* In0.5625Al0.1875Ga0.25As0.4375P0.5625/In0.1875Al0.8125As0.5P0.5 heterojunction, coherently strained to (110)-oriented InP: ML-HSE06+SOC (remark: this method failed a lab check) VBO (In0.5625Al0.1875Ga0.25As0.4375P0.5625 − In0.1875Al0.8125As0.5P0.5) 0.17 eV
* CdS0.8125Se0.1875/In0.5Al0.5As0.5625P0.4375 on InP(001): ML-HSE06+SOC (remark: this method failed a lab check) VBO (CdS0.8125Se0.1875 − In0.5Al0.5As0.5625P0.4375) -0.87 eV
* AlAs/Al0.25Ga0.75As0.4375P0.5625 heterojunction, coherently strained to (001)-oriented In0.3125Ga0.6875P: ML-HSE06+SOC (remark: this method failed a lab check) VBO (AlAs − Al0.25Ga0.75As0.4375P0.5625) -0.13 eV
* GaSb/CdSSe (56.25% Se) heterojunction, coherently strained to (001)-oriented GaAs: ML-HSE06+SOC (remark: this method failed a lab check) VBO (GaSb − CdS0.4375Se0.5625) 1.88 eV
* In0.75Al0.25As0.3125P0.125Sb0.5625/Hg0.375Cd0.625Se0.5625Te0.4375 on CdTe(001): ML-HSE06+SOC (remark: this method failed a lab check) VBO (In0.75Al0.25As0.3125P0.125Sb0.5625 − Hg0.375Cd0.625Se0.5625Te0.4375) 0.42 eV
* ZnMgSe (31.25% Zn)/Al0.625Ga0.375As0.5625Sb0.4375 heterojunction, coherently strained to (001)-oriented InP: ML-HSE06+SOC (remark: this method failed a lab check) VBO (Zn0.3125Mg0.6875Se − Al0.625Ga0.375As0.5625Sb0.4375) -1.71 eV
* GaSb/InGaP (87.5% In) heterojunction, coherently strained to (001)-oriented In0.9375Ga0.0625P: ML-HSE06+SOC (remark: this method failed a lab check) VBO (GaSb − In0.875Ga0.125P) 1.28 eV
* InAlP (37.5% In)/In0.125Al0.3125Ga0.5625As heterojunction, coherently strained to (001)-oriented GaAs: ML-HSE06+SOC (remark: this method failed a lab check) VBO (In0.375Al0.625P − In0.125Al0.3125Ga0.5625As) -0.69 eV
* InGaAs (68.75% In)/MgSe heterojunction, coherently strained to (001)-oriented InP: ML-HSE06+SOC (remark: this method failed a lab check) VBO (In0.6875Ga0.3125As − MgSe) 1.85 eV
* Hg0.5625Cd0.4375S0.75Se0.25/In0.5625Al0.125Ga0.3125As heterojunction, coherently strained to (110)-oriented InSb: ML-HSE06+SOC (remark: this method failed a lab check) VBO (Hg0.5625Cd0.4375S0.75Se0.25 − In0.5625Al0.125Ga0.3125As) -0.58 eV
* MgS0.5Se0.5/In0.25Al0.75P on GaAs(110): ML-HSE06+SOC (remark: this method failed a lab check) VBO (MgS0.5Se0.5 − In0.25Al0.75P) -1.39 eV
* Al0.9375Ga0.0625As/In0.1875Ga0.8125As0.75P0.25 on GaAs(001): ML-HSE06+SOC (remark: this method failed a lab check) VBO (Al0.9375Ga0.0625As − In0.1875Ga0.8125As0.75P0.25) -0.48 eV